Machine-learning estimates for real and hypothetical materials (not calculations)

ML-r²SCAN predicts that HfTi2N2 (Immm) has a ΔH$_{f}$ of -1.66 eV per atom.
ML-GGA-PBEsol predicts that orthorhombic Co2 Te1 (Pnma, No. 62) has a ΔH$_{f}$ of 0.02 eV per atom.
ML-r²SCAN predicts that cubic Pt7 V1 (Fm$\bar{3}$m, No. 225) has a ΔH$_{f}$ of -0.26 eV per atom.
ML-r²SCAN gives tetragonal Ag1 Li1 O4 Sr2 (P4/mmm, No. 123) a ΔH$_{f}$ of -1.99 eV per atom.
ML-r²SCAN+rVV10 predicts that tetragonal Br12 Eu2 Ge1 Y4 (I4/mmm, No. 139) has a ΔH$_{f}$ of -2.00 eV per atom.
ML-GGA-PBEsol predicts that triclinic Cu8 Hf15 O48 Pd8 Te1 (P$\bar{1}$, No. 2) has a ΔH$_{f}$ of -2.19 eV per atom.
ML-r²SCAN gives rhombohedral Al15 K7 O30 Pb1 Y2 (R32, No. 155) a ΔH$_{f}$ of -3.03 eV per atom.
ML-r²SCAN gives orthorhombic Mg8 Ru1 Sn2 (Immm, No. 71) a ΔH$_{f}$ of -0.12 eV per atom.
ML-r²SCAN+rVV10 gives Tl6CdBr8 (Fm-3m) a ΔH$_{f}$ of -0.93 eV per atom.
ML-r²SCAN gives tetragonal Al2 Ga1 Zr2 (P4/mbm, No. 127) a ΔH$_{f}$ of -0.55 eV per atom.
ML-r²SCAN gives triclinic Ba1 In9 Ru2 (P1, No. 1) a ΔH$_{f}$ of -0.27 eV per atom.
ML-r²SCAN predicts that rhombohedral F6 Hf1 Zn1 (R$\bar{3}$, No. 148) has a ΔH$_{f}$ of -3.50 eV per atom.
ML-r²SCAN+U predicts that monoclinic Fe2 Nb5 O20 Rh3 (P2$_{1}$, No. 4) has a ΔH$_{f}$ of -2.26 eV per atom.
ML-r²SCAN gives tetragonal Al4 Pt1 Sc5 (P4/mmm, No. 123) a ΔH$_{f}$ of -0.63 eV per atom.
ML-r²SCAN predicts that orthorhombic Ba3 Cr4 Cu4 Si8 (Pnma, No. 62) has a ΔH$_{f}$ of -0.25 eV per atom.
ML-r²SCAN gives orthorhombic Pt2 V1 Zr1 (Pbam, No. 55) a ΔH$_{f}$ of -0.91 eV per atom.